# Predictions of a model fitted to DFT for known or invented materials

Formula; Space group; System; Theory; Valence band maximum below the vacuum level [eV]
Rb2K2ZrPo4; Pmmn; (100) surface; ML-r2SCAN meta-GGA; 4.10